Machine-learning estimates for real and hypothetical materials (not simulated directly)

ML-DFT (r2SCAN) run on Re in W at 800 K finished: Gibbs energy of GB segregation = -0.54 eV